Output of a DFT surrogate for real and hypothetical materials:

Calculations on Ca3Cu11 [Immm] with ML-DFT (r2SCAN) yield a K0 of 89 GPa. With an ML model of a learned potential, we obtain for amorphous aluminum yttrium silicon niobium oxide (Y/(Al+Y+Si+Nb) = 0.18, Si/(Al+Y+Si+Nb) = 0.12, Nb/(Al+Y+Si+Nb) = 0.07) a density (d) of 3.5 g/cm³. With ML-r2SCAN+rVV10, we obtain for 1L-GaS/hafnium nitride (100) an unrelaxed separation energy per unit area of 1.9 J m⁻². With ML-DFT (r2SCAN), we obtain for a single Mn ↔ Nb site swap in NbMn2 [P6_3/mmc] (charge: 0) a ΔE for site exchange of a nearby atom pair of 0.9 eV. With ML-hybrid DFT (HSE06), we obtain for Ra2PtH6 [Cmce] an estimated energy band gap of 2.8 eV. With ML-r2SCAN+rVV10, we obtain for amorphous boron magnesium silicon phosphorus oxide (B0.76Mg0.16Si0.04P0.04O1.48) (remark: a learned potential made the glass) an energy of formation of -2.6 eV per atom. With ML-r2SCAN+rVV10, we obtain for a film of palladium(001) on ditungsten carbide (111) (remark: this method failed a lab check) a W_sep of 4.2 J m⁻². With ML-DFT (r2SCAN), we obtain for HfOs on GaN(0001) an interface energy of 1.7 J m⁻².